Learned estimates of DFT results for materials that may not exist (not calculations):

1. Sc3Sb on amorphous ZrO2: ML-r²SCAN (remark: a learned potential made the glass; this method failed a lab check) gate electrode EWF 3.55 eV
2. tetragonal BaTe₄O₁₆N₂ (I-42m, No. 121), P-on-Te substitution (PTe), in the growth that favours it most: ML-r2SCAN with HSE06 band edges (remark: further charges may be stable) defect formation energy E^f for a mid-gap Fermi level 2.29 eV
3. non-crystalline Ge₅₄Te₃₆Se₁₀: ML-r²SCAN (remark: a learned potential made the glass) low-frequency dielectric constant 29.1
4. tetragonal InMn₅Ni₄ (P4/mmm, No. 123): ML-r²SCAN bulk modulus B0 127 GPa